Rough figures, taken from calculations and perturbed at random

crystal  space group  system  theory  remark  association energy for (Sr_Hf-Y_Hf) (q = 0) from Sr_Hf (q = +1) + Y_Hf (q = -1) (> 0 is attractive) [eV]
monoclinic HfO2  P21/c  Sr on Hf's site next to Y on Hf's site  approximate HSE  the host may rearrange around Sr_Hf–Y_Hf(0); the host may rearrange around Sr_Hf(+1)  0.13